* ML MoS2–a-CaZrO3 interface: ML-r2SCAN with hybrid band edges (remark: a learned potential made the glass; this method failed a lab check) conduction band offset (CBO, CaZrO3 relative to MoS2) 3.23 eV
* orthorhombic Ta3ErC4 in Cmmm: ML-r2SCAN meta-GGA bulk resistivity at room temperature 26.1 uOhm cm
* R-3m Bi4Se3(0001) on Fm-3m LaP(100): ML-r2SCAN+rVV10 (remark: this method failed a lab check) work of interfacial separation 0.58 J m-2
* CuAu(101) bonded to Ga2O3(01−12) (corundum type): ML-r2SCAN+rVV10 with HSE06 band edges ΦBn 1.52 eV
* Fd-3m ScNi2(100) on R-3m Sb2Te3(0001): ML-r2SCAN+rVV10 with HSE06 band edges (remark: this method failed a lab check) ΦBn -0.08 eV
* a-(In2O3)0.773(SnO2)0.182(Nb2O5)0.045: ML-r2SCAN with HSE06's shift (remark: a learned potential made the glass; this method failed a lab check) estimated Eg (Tauc) 2.29 eV
* interface of Si with MgS on a (110) Ge substrate: ML-HSE06 with spin–orbit coupling (remark: this method failed a lab check) conduction band discontinuity ΔEc (positive if higher in MgS) 0.67 eV
* monoclinic W2Ca3TeO12 in P2/c, neutral O vacancy defect (Vac_O), O-rich chemical potentials: ML-HSE06 hybrid DFT defect formation energy 1.89 eV
* monoclinic AuSc2Si2 (31-1) surface in C2/m: ML-r2SCAN meta-GGA work function φ 4.11 eV
* K2PbSr(NO2)6 in Fm-3: ML-r2SCAN+U mh 2.02 m0
* orthorhombic Ag2SiTe2Se in Cmc21: ML-r2SCAN meta-GGA Tr(κL)/3 of the isotopically pure material at 300 K (BTE, r2SCAN functional) 0.48 W/(m·K)
* tetragonal Ru2MoV (110) surface in P4/mmm: ML-r2SCAN meta-GGA specific surface energy 2.68 J m-2